Machine-learning estimates (not first-principles results).

When the (111) surface of As3Bi3O11 in #201 is calculated with ML-r²SCAN, the surface energy γ is 0.49 J/m².

When the (01-1) surface of Gd3GeNi6O21Sr2V3 in #2 is calculated with ML-r²SCAN, the surface energy γ is 1.18 J/m².

When the (100) surface of CMg56N48Si7 in #22 is calculated with ML-r²SCAN, the surface energy γ is 1.48 J/m².

When the (001) surface of Cs2SeTe2 in #113 is calculated with ML-r2SCAN+rVV10, the surface energy γ is 0.26 J/m².

When the (11-26) surface of Co8Ga in #166 is calculated with ML-r²SCAN, the surface energy γ is 2.38 J/m².

When the (11-23) surface of Be3Fe2Ni in #166 is calculated with ML-r²SCAN, the surface energy γ is 2.64 J/m².

When the (0001) surface of Ag2Cr3TaTe8 in #166 is calculated with ML-r²SCAN, the surface energy γ is 0.41 J/m².

When the (10-14) surface of CaGe2Li2Zn2 in #166 is calculated with ML-r²SCAN, the surface energy γ is 0.79 J/m².

We ran ML-r²SCAN on the (11-21) surface of B5SbSc3 in #189 and found that its surface energy γ is 1.46 J/m².

When the (001) surface of Au2CaGe4 in #70 is calculated with ML-r²SCAN, the surface energy γ is 0.65 J/m².

We ran ML-r²SCAN on the (001) surface of GdMg3Sn3Zr2 in #139 and found that its surface energy γ is 0.84 J/m².

We ran ML-r2SCAN+rVV10 on the (10-11) surface of In3NiPdZr4 in #160 and found that its surface energy γ is 1.77 J/m².

When the (1-10) surface of CsNa11Al4F24 in P1 is calculated with ML-r²SCAN, the surface energy γ is 0.50 J/m².

When the (107) surface of Ag2Mn2Na2P2Se in #107 is calculated with ML-r²SCAN, the surface energy γ is 0.58 J/m².

When the (11-20) surface of YZrRe3Os in R3m is calculated with ML-r²SCAN, the surface energy γ is 2.63 J/m².

We ran ML-r2SCAN+U on the (01-12) surface of Ca3NiO4 in #167 and found that its surface energy γ is 0.97 J/m².

When the (201) surface of CaSeO in P213 is calculated with ML-r2SCAN+rVV10, the surface energy γ is 0.66 J/m².

We ran ML-r²SCAN on the (210) surface of RhZr in #221 and found that its surface energy γ is 1.73 J/m².

When the (001) surface of Ag35Cl7Cu5I in #2 is calculated with ML-r²SCAN, the surface energy γ is 0.12 J/m².

When the (11-20) surface of CHf9Mo4 in #194 is calculated with ML-r²SCAN, the surface energy γ is 2.29 J/m².

When the (10-14) surface of Fe2Ge3 in #167 is calculated with ML-r²SCAN, the surface energy γ is 1.03 J/m².

When the (211) surface of Pb2S3Sr in #225 is calculated with ML-r2SCAN+rVV10, the surface energy γ is 0.57 J/m².

When the (201) surface of Mn2Ni5Si in #55 is calculated with ML-r²SCAN, the surface energy γ is 2.02 J/m².

When the (103) surface of Br2CuF2Pb in #99 is calculated with ML-r²SCAN, the surface energy γ is 0.21 J/m².

We ran ML-r2SCAN+rVV10 on the (1-31) surface of C12H12O2S in #1 and found that its surface energy γ is 0.11 J/m².

When the (010) surface of Au5Hf21S32Si in #38 is calculated with ML-r²SCAN, the surface energy γ is 0.53 J/m².

When the (310) surface of B2Ge6Ni11Y3 in #12 is calculated with ML-r²SCAN, the surface energy γ is 1.56 J/m².

When the (11-2) surface of K4ZnOSe2 in P21/c is calculated with ML-r²SCAN, the surface energy γ is 0.29 J/m².

When the (21-30) surface of C2N4Si5 in #185 is calculated with ML-r²SCAN, the surface energy γ is 3.03 J/m².

We ran ML-r2SCAN+rVV10 on the (0001) surface of AsCd5Cu2P10Rb in #143 and found that its surface energy γ is 0.53 J/m².

When the (10-1) surface of S4SiW2 in #15 is calculated with ML-r²SCAN, the surface energy γ is 0.48 J/m².

When the (001) surface of MgRu3 in #2 is calculated with ML-r²SCAN, the surface energy γ is 1.29 J/m².